{"formula": "TiN(001) on a Ta-terminated TaB2(0001) substrate", "xc": "ML-r2SCAN+rVV10", "remark": "this method failed a lab check", "W_sep [J m⁻²]": 3.08}
{"formula": "Tl(0001) on a WO3(001) substrate", "xc": "ML-r2SCAN+rVV10", "remark": "this method failed a lab check", "W_sep [J m⁻²]": 0.70}
{"formula": "Mo(110) on TiO2-ended BaTiO3(001) (cubic perovskite structure)", "xc": "ML-r2SCAN+rVV10", "remark": "this method failed a lab check", "W_sep [J m⁻²]": 2.52}
{"formula": "Ni(111) on a B-terminated Ta2B(001) substrate", "xc": "ML-r2SCAN+rVV10", "remark": "this method failed a lab check", "W_sep [J m⁻²]": 4.91}